- rock-salt CdO(100)/hexagonal WC(11-20) stack: ML-r2SCAN+rVV10 (remark: this method failed a lab check) work of separation per unit area 2.67 J/m²